Machine-learning estimates, not calculations

formula  method  remark  work per unit area to separate the interface into two free surfaces [J/m2]
Pnma PtGe(101) on F-43m GaP(110)  ML-r2SCAN+rVV10  this method failed a lab check: work of separation  1.6
Cmcm ScGe2 (010)/R-3m MgCN2 (01-12) interface  ML-r2SCAN+rVV10  this method failed a lab check: work of separation  0.9